Values estimated by a neural network for real and hypothetical materials (not calculations):

## monoclinic ZnAg<sub>2</sub>SiSe<sub>3</sub>S [Cm], N<sub>S</sub> defect
ML-DD-RSH-CAM results
remark: further charges may be stable
(0/-) level relative to the valence band maximum: 0.3 eV